Estimated by a model fitted to DFT

When an indium–silicon defect pair (In_{Zr}–Si_{O}) in ordered Hf₀.₅Zr₀.₅O₂ (Pc, no. 7) (ordered arrangement of the alloy atoms) is calculated with surrogate DFT-HSE06, the binding energy Eb for In_{Zr}[-] + Si_{O}[2-] -> (In_{Zr}-Si_{O})[3-] (> 0 is attractive) is 0.08 eV.
When an arsenic–yttrium defect pair (As_{O}–Y_{Hf}) in monoclinic hafnia is calculated with ML-estimated DFT-HSE06, the binding energy Eb for As_{O}[3+] + Y_{Hf}[-] -> (As_{O}-Y_{Hf})[2+] (> 0 is attractive) is 1.04 eV.
We ran ML-DFT-HSE06 on C on Zr's site next to Zn on Zr's site in monoclinic ZrO2 (P21/c) and found that its binding energy Eb for C_{Zr}[+] + Zn_{Zr}[+] -> (C_{Zr}-Zn_{Zr})[2+] (> 0 is attractive) is 1.14 eV.
When a tin–manganese defect pair (Sn_{Ge}–Mnᵢ) in rutile germania (P4₂/mnm, no. 136) is calculated with ML-predicted DFT-HSE06, the binding energy Eb for neutral defects (> 0 is attractive) is 0.08 eV.